Surrogate-model predictions for possibly hypothetical materials (not simulated directly):

Mn3ZrS5 (P2/c, No. 13); ML-r²SCAN+rVV10; m_h* 1.13 m_e
Y2WO6 (P212121), W on Y's site; ML-r²SCAN with HSE06 band edges (remark: further charges may be stable); (+1/0) defect level above the top of the valence band 3.89 eV
BaLi3Mg3P5 (P2_1/c, No. 14), Li_{Mg}, at the defect's most favorable μ limit; ML-r²SCAN with HSE06 band edges (remark: further charges may be stable); energy of defect formation with the Fermi level at the gap centre 0.19 eV
BeS (F-43m), N on S's site; ML-r²SCAN with HSE06 band edges (remark: further charges may be stable); (0/−1) defect level above the top of the valence band 0.49 eV